About these data: all values are estimated by a machine-learned model of the named method and are neither calculated nor measured. Some random noise has been added.

The estimated HSE06 data give the neutral binding energy (referenced to the two isolated neutral defects, positive if pairing is favoured) for ZrO2 with an extra Na atom between lattice sites sitting right next to Sn at a site normally held by Zr as 1.1 eV.
In this work, the neutral complex binding energy for Bi at a site normally held by Ge and a vacancy on the Ge sublattice in adjacent positions in the Ge lattice at the estimated HSE06 level is 1.7 eV.
[estimated r2SCAN] The interface segregation energy (lowest-energy interface site minus semiconductor bulk site) for the La (fcc)/Si(110) heterointerface hosting one O atom in an interstitial position (remark: an idealized interface) is -2.4 eV.
Next is In(101) bonded to Ta-ended tungsten carbide-type TaN(0001) with 13.5 atoms of N per square nanometre in between (remark: not checked against measurements), where estimated r2SCAN puts the relaxed interfacial work of separation at about 1.8 J/m2.
For the Fe_i defect paired with the Ti interstitial at nearest-neighbour distance in germanium, the binding energy (cost of moving the two defects far apart, all species neutral) expected from estimated HSE06 is 1.79 eV.
